Calculated results with some random noise added

Task: estimate the approximate hybrid DFT (HSE06) result for a pair made of H at an interstitial site and S on the O site in zinc oxide.
Answer: complex binding energy (E$_F$ at the CBM, positive = bound) 0.25 eV

Q: What does approximate DFT (r2SCAN) give for F interstitial migration in bixbyite indium oxide (Ia-3) (q = -1)?
A: The E$_m$ (3D) is 1.72 eV.

Q: What does approximate hybrid DFT (HSE06) give for a pair made of Li on the Mg site and B on the Mg site in magnesium oxide?
A: The complex binding energy ($\mathrm{B_{Mg}}^{•}$ + $\mathrm{Li_{Mg}}^{×}$ -> ($\mathrm{B_{Mg}}$–$\mathrm{Li_{Mg}}$)$^{•}$, positive = bound) is 0.93 eV.

Q: What does approximate DFT (r2SCAN) give for W interstitial migration in cuprite cuprous oxide (Pn-3m) (q = +2) (remark: At the lowest form or the saddle a carrier is only weakly bound, and spreads over much of the supercell; The lowest form's or the saddle's largest moves, in the smaller cell and then in HSE06, add up to over 0.8 Å, so HSE06's value is less sure)?
A: The E$_m$ (3D) is 0.96 eV.

Task: estimate the approximate hybrid DFT (HSE06) result for Mg on Hf's site next to Sc on Hf's site in HfO2 (Pca21).
Answer: complex binding energy ($\mathrm{Mg_{Hf}}$′′ + $\mathrm{Sc_{Hf}}$′ -> ($\mathrm{Mg_{Hf}}$–$\mathrm{Sc_{Hf}}$)′′′, positive = bound) -0.29 eV

Q: What does approximate hybrid DFT (HSE06) give for Ti on Si's site next to a vacancy of N in β-Si3N4 (P63/m)?
A: The (−1/−2) charge transition level below the CBM is 1.64 eV.

Q: What does approximate DFT (r2SCAN) give for He interstitial migration in iridium?
A: The E$_m$ (3D) is 0.82 eV.

Task: estimate the approximate hybrid DFT (HSE06) result for a pair made of F at an interstitial site and As on the Si site in zinc-blende SiGe (an ordered alloy) (remark: F_i can rearrange into a lower defect).
Answer: complex binding energy (neutral defects, positive = bound) 1.5 eV

Task: estimate the approximate hybrid DFT (HSE06) result for He migration by the interstitial mechanism in MoS2 (P63/mmc) (bulk 2H, charge 0).
Answer: migration energy barrier E$_m$ parallel to the (0 0 1) plane 0.7 eV

Task: estimate the approximate hybrid DFT (HSE06) result for Si on La's site next to a vacancy of La in hexagonal La2O3 (P-3m1) (remark: the host may rearrange around Si_La–v_La(+1); Si_La–v_La can rearrange into a lower defect; the host may rearrange around v_La(0)).
Answer: complex binding energy ($\mathrm{Si_{La}}^{•}$ + $\mathrm{v_{La}}^{×}$ -> ($\mathrm{Si_{La}}$–$\mathrm{v_{La}}$)$^{•}$, positive = bound) 0.43 eV

Q: What does approximate DFT (r2SCAN) give for Mg migration by the vacancy mechanism in Ta (Im-3m) (bcc, on Ta's site, paired with a vacancy of Ta)?
A: The E$_m$ (3D) is 0.28 eV.

Q: What does approximate hybrid DFT (HSE06) give for a pair made of Si on the Ga site and Be on the Ga site in gallium nitride?
A: The complex binding energy ($\mathrm{Be_{Ga}}$′ + $\mathrm{Si_{Ga}}^{•}$ -> ($\mathrm{Be_{Ga}}$–$\mathrm{Si_{Ga}}$)$^{×}$, positive = bound) is 0.09 eV.

Q: What does approximate hybrid DFT (HSE06) give for a pair made of As on the Si site and Al on the Si site in quartz (silica) (P3$_2$21)?
A: The complex binding energy (neutral defects, positive = bound) is 4.65 eV.

Q: What does approximate hybrid DFT (HSE06) give for interstitial F next to interstitial F in CaF2 (Fm-3m)?
A: The (−1/−2) charge transition level above the VBM is 2.34 eV.

Task: estimate the approximate DFT (r2SCAN) result for Fe interstitial migration in β-gallium oxide (C2/m) (q = +2, unpaired electrons: 4).
Answer: E$_m$ along [0 1 0] 0.11 eV

Task: estimate the approximate hybrid DFT (HSE06) result for F on C's site next to interstitial F in 4H-SiC (P63mc).
Answer: complex binding energy ($\mathrm{F_{C}}^{••}$ + $\mathrm{F_{i}}$′ -> ($\mathrm{F_{C}}$–$\mathrm{F_{i}}$)$^{•}$, positive = bound) 4.25 eV

Q: What does approximate hybrid DFT (HSE06) give for a pair made of C on the N site and B on the Si site in disilicon dinitride oxide (Cmc2$_1$) (remark: B_Si–C_N can rearrange into a lower defect)?
A: The complex binding energy ($\mathrm{B_{Si}}$′ + $\mathrm{C_{N}}$′ -> ($\mathrm{B_{Si}}$–$\mathrm{C_{N}}$)′′, positive = bound) is -1 eV.

Q: What does approximate hybrid DFT (HSE06) give for Be on B's site next to interstitial H in h-BN (P63/mmc)?
A: The (0/−2) charge transition level above the VBM is 4.69 eV.

Q: What does approximate hybrid DFT (HSE06) give for a pair made of a B vacancy defect and Be on the B site in cubic boron arsenide (F-43m)?
A: The complex binding energy (neutral defects, positive = bound) is 0.58 eV.

Q: What does approximate DFT (r2SCAN) give for diffusion of Ti-site Sn via Ti vacancies in rock-salt titanium carbide (Fm-3m) (remark: The search reached its limit of time before it had tried every likely hop, so a lower path is likelier than usual; In r2SCAN the search met a form with two or more host atoms on other elements' sites, 4.6 eV under the path's top; The C atoms round a vacancy of Ti can bond to each other in many ways, of which a search meets only some)?
A: The E$_m$ (3D) is 5.83 eV.

Q: What does approximate hybrid DFT (HSE06) give for Mg on Ga's site next to Mg on Ga's site in zinc-blende GaP (F-43m)?
A: The (−1/−2) charge transition level above the VBM is 0.44 eV.

Q: What does approximate hybrid DFT (HSE06) give for a vacancy of Hf next to a vacancy of O in HfZrO4 (Pc) (an ordered alloy) (remark: v_Hf–v_O(-6) may not be converged; v_Hf can rearrange into a lower defect)?
A: The complex binding energy (E$_F$ at the CBM, positive = bound) is -0.88 eV.

Task: estimate the approximate hybrid DFT (HSE06) result for a pair made of a P vacancy defect and Si on the In site in indium phosphide.
Answer: (+1/0) charge transition level above the VBM 0.6 eV

Task: estimate the approximate hybrid DFT (HSE06) result for a pair made of Al on the Zn site and Al on the Zn site in zinc selenide (remark: at or just beyond a band edge in HSE06).
Answer: (+2/0) charge transition level above the VBM 2.9 eV

Q: What does approximate DFT (r2SCAN) give for As interstitial migration in silicon (q = -1)?
A: The E$_m$ (3D) is 0.95 eV.

Q: What does approximate hybrid DFT (HSE06) give for a pair made of H at an interstitial site and a W vacancy defect in 2H-tungsten diselenide (P6$_3$/mmc)?
A: The (+1/0) charge transition level above the VBM is -0.14 eV.

Q: What does approximate hybrid DFT (HSE06) give for a pair made of Hf on the Al site and Ca on the Al site in alpha-alumina?
A: The complex binding energy ($\mathrm{Ca_{Al}}$′ + $\mathrm{Hf_{Al}}^{•}$ -> ($\mathrm{Ca_{Al}}$–$\mathrm{Hf_{Al}}$)$^{×}$, positive = bound) is 0.18 eV.

Q: What does approximate hybrid DFT (HSE06) give for a pair made of Si on the Zr site and Sc on the Zr site in monoclinic zirconia (remark: some electrons of Sc_Zr–Si_Zr(-2) may be the host's own; some electrons of Sc_Zr–Si_Zr(-3) may be the host's own)?
A: The (−2/−3) charge transition level above the VBM is 5.19 eV.

Q: What does approximate DFT (r2SCAN) give for K migration by the interstitial mechanism in YF3 (Pnma) (orthorhombic, charge +1)?
A: The E$_m$ along [0 1 0] is 0.62 eV.

Task: estimate the approximate hybrid DFT (HSE06) result for Ge vacancy in α-quartz GeO2 (P3121) (remark: v_Ge can rearrange into a lower defect).
Answer: (0/−2) charge transition level above the VBM 2.8 eV

Task: estimate the approximate hybrid DFT (HSE06) result for a pair made of O on the N site and B on the Al site in aluminum nitride.
Answer: complex binding energy ($\mathrm{B_{Al}}^{×}$ + $\mathrm{O_{N}}^{×}$ -> ($\mathrm{B_{Al}}$–$\mathrm{O_{N}}$)$^{×}$, positive = bound) 1.49 eV

Q: What does approximate hybrid DFT (HSE06) give for C on S's site next to Nb on W's site in 2H-WS2 (P63/mmc)?
A: The (−1/−2) charge transition level above the VBM is 1.05 eV.